Machine-learning estimates for materials that may not exist:

Calculations on 4H-SiC with an a-Ga0.8In0.2O1.29Sb0.14 overlayer with ML-r2SCAN with hybrid band edges (remark: a learned potential made the glass; this method failed a lab check) yield an electron barrier of -1.5 eV.